At the ML model of a dielectric-dependent hybrid + spin-orbit coupling level, β-In0.5Ga1.5O3/β-AlIn0.5Ga0.5O3, (001) orientation, at the in-plane lattice constant of β-Al0.25In0.25Ga1.5O3 (remark: this method failed a lab check) shows a barrier height for electrons going from β-In0.5Ga1.5O3 to β-AlIn0.5Ga0.5O3 of 0.44 eV. According to an ML model of a dielectric-dependent hybrid + spin-orbit coupling, β-Al0.5In0.5GaO3/β-Al1.5Ga0.5O3, (010) orientation, at the in-plane lattice constant of β-Ga2O3 (remark: this method failed a lab check) has a barrier height for electrons going from β-Al0.5In0.5GaO3 to β-Al1.5Ga0.5O3 of 1.58 eV.